Machine-learning estimates, not calculations

formula & symmetry & case & method & remark & result \\
\hline
monoclinic HfO$_2$ & P2$_1$/c, no. 14 & Sc–P complex (Sc$_{\mathrm{Hf}}$–P$_{\mathrm{O}}$) & ML-hybrid DFT (HSE06) & - & binding energy (positive if they attract) (P_O(+7) + Sc_Hf(-1) → P_O–Sc_Hf(+6)) 2.18 eV \\
GaAs & - & Ta–Lu complex (Ta$_{\mathrm{Ga}}$–Lu$_{\mathrm{Ga}}$) & ML-hybrid DFT (HSE06) & shallow levels aren't counted & transition level above valence band (+1/0) 0.93 eV \\
GaN & - & Ca–C complex (Ca$_{\mathrm{Ga}}$–C$_{\mathrm{Ga}}$) & ML-hybrid DFT (HSE06) & shallow levels aren't counted & transition level above valence band (+1/0) 0.83 eV \\